Surrogate-model predictions for possibly hypothetical materials

crystal & symmetry & system & functional & remark & result \\
\hline
Hf3Zn5Co7Sn8Pd3 & I-4m2 & - & ML-DFT (r2SCAN) & - & E_f -0.2 eV atom⁻¹ \\
Ca3ScAlSb4 & P1 & temperature: 300 & ML-r2SCAN+rVV10 & - & isotopically pure average lattice thermal conductivity at 300 K (r2SCAN, BTE) 1.7 W/(m K) \\
Cd3In6As2Se14S & P-1, triclinic & - & ML-r2SCAN+rVV10 & - & bulk modulus B 30 GPa \\
a-Y2O3–Nb2O5–P2O5 (72 mol% Y2O3, 14 mol% Nb2O5, 14 mol% P2O5) & - & - & ML-DFT (r2SCAN) & a learned potential made the glass & εs 17 \\